A fitted model's guesses for possibly hypothetical materials (not calculations):

Q: What does ML-r2SCAN meta-GGA give for tetragonal BiAu2Y2 [No. 127]?
A: The θD is 184 K.

Task: estimate the ML-r2SCAN meta-GGA result for MgRu2O5 [Pnma].
Answer: ferromagnetic stabilization energy relative to the lowest competing magnetic order -35 meV per magnetic atom